Machine-learning estimates, not calculations

{"formula": "orthorhombic Cr3C2(100)/cubic NdCd(110) junction", "xc": "ML-estimated r2SCAN+rVV10", "work of separation per unit area [J/m²]": 3.29}
{"formula": "Fddd TiGe2(001) on Cmc21 Ge2ON2(100)", "xc": "ML-estimated r2SCAN+rVV10", "remark": "this method failed a lab check: work of separation", "work of separation per unit area [J/m²]": 2.75}
{"formula": "tetragonal Ti5Se4(100)/cubic DyH2(111) junction", "xc": "ML-estimated r2SCAN+rVV10", "work of separation per unit area [J/m²]": 1.06}
{"formula": "hexagonal Ti2AlC(0001)/rhombohedral NdAlO3(10-14) junction", "xc": "ML-estimated r2SCAN+rVV10", "remark": "this method failed a lab check: work of separation", "work of separation per unit area [J/m²]": 2.68}
{"formula": "Ta-terminated TaN(10−11) (tungsten carbide structure)/Cd(0001) interface", "xc": "ML-estimated r2SCAN+rVV10", "remark": "this method has passed no lab check, and failed one on pairs that react", "interface separation energy [J/m²]": 2.43}
{"formula": "Pm-3m CoAl(110) on I4/mcm TiSb2(110)", "xc": "ML-estimated r2SCAN+rVV10", "work of separation per unit area [J/m²]": 2.45}
{"formula": "cubic CaF2(110)/tetragonal MgH2(110) junction", "xc": "ML-estimated r2SCAN+rVV10", "work of separation per unit area [J/m²]": 0.72}
{"formula": "P-31m Ta2N(11-2-1) on Pm-3m PrHg(111)", "xc": "ML-estimated r2SCAN+rVV10", "work of separation per unit area [J/m²]": 2.5}
{"formula": "Pmmn Ag3Sn(100) on Im-3m W(100)", "xc": "ML-estimated r2SCAN+rVV10", "work of separation per unit area [J/m²]": 3.34}
{"formula": "orthorhombic Y4C5(010)/monoclinic CoGe(100) junction", "xc": "ML-estimated r2SCAN+rVV10", "work of separation per unit area [J/m²]": 3.12}
{"formula": "Fm-3m K2Te(111) on P4/nmm PbBrF(001)", "xc": "ML-estimated r2SCAN+rVV10", "work of separation per unit area [J/m²]": 0.17}
{"formula": "I41/amd MoB(001) on P63/mmc Be(10-11)", "xc": "ML-estimated r2SCAN+rVV10", "work of separation per unit area [J/m²]": 4.59}
{"formula": "orthorhombic NiSi(001)/hexagonal LaCu2(10-11) junction", "xc": "ML-estimated r2SCAN+rVV10", "work of separation per unit area [J/m²]": 3}
{"formula": "Pnma Ni2Ge(100) on Pm-3m NdZn(100)", "xc": "ML-estimated r2SCAN+rVV10", "work of separation per unit area [J/m²]": 3.33}
{"formula": "cubic HoTl(100)/TiSi2(010) [Cmcm] junction", "xc": "ML-estimated r2SCAN+rVV10", "work of separation per unit area [J/m²]": 3.15}
{"formula": "Fm-3m Cu(100) on C2/m Zn2V2O7(110)", "xc": "ML-estimated r2SCAN+rVV10", "remark": "this method failed a lab check: work of separation", "work of separation per unit area [J/m²]": 1.15}